Sr3CaGe2Mo3Pd8 (R3m, #160); ML-DFT-r2SCAN; atomization energy per atom: 4.28 eV atom⁻¹
MgIrTaZn (F-43m, #216); ML-DFT-r2SCAN; atomization energy per atom: 4.94 eV atom⁻¹